# Neural-network predictions for possibly hypothetical materials (not simulated directly)

Formula; Symmetry; Case; Method; Remark; Result
Ge₁₄.₇Y₉.₇Ta₉O₆₆.₆ glass; -; -; ML-DFT (r2SCAN); a learned potential made the glass; formation energy -2.80 eV/atom
GdZn₅Cu₆Sb₂Pd; Pmm2; (010) surface plane; ML-DFT (r2SCAN); -; surface energy 1.01 J/m²
amorphous Y₂O₃ deposited on WSe₂ monolayer; -; -; ML-r2SCAN with hybrid band edges; "a learned potential made the glass; this method failed a lab check"; electron barrier 2.63 eV
Hf₂₀.₇Nb₆.₃La₆.₃O₆₆.₇ glass; -; -; ML-DFT (r2SCAN); a learned potential made the glass; static dielectric constant 21.1
Cd-doped hcp-Co at 900 K; -; -; ML-DFT (r2SCAN); -; free energy of segregation to grain boundaries -0.58 eV
Ti₂MoFe₂C₂; P6̄m2; -; ML-DFT (r2SCAN); -; shear modulus 104 GPa
BeS; F4̄3m; -; ML-r2SCAN+rVV10; -; mean lattice thermal conductivity with one isotope of each element at 300 K by the Boltzmann equation in r2SCAN 181 W/(m K)
Y₂OsC₂; Pnma; -; ML-DFT (r2SCAN); -; mean linear thermal expansion at 300 K 6.5 ppm/K
RaSi₂P₂; P4₂mc; -; ML-hybrid DFT (HSE06); -; formation energy -0.61 eV per atom
monolayer WSSe (S side down) on Ta(100); -; -; ML-r2SCAN+rVV10 with HSE06 band edges; this method failed a lab check; electron barrier 0.71 eV
CuMn2AlO6; P-1; -; ML-r2SCAN and HSE06; -; static dielectric constant 11.2
Si₅Ge₂F₅; P1̄; -; ML-G0W0 with spin-orbit coupling; -; estimated band gap 2.15 eV